Approximate values from a learned model for real and hypothetical materials

According to ML-r2SCAN meta-GGA, Na2PdC2 (P-3m1) has a predicted E_gap of 1.12 eV.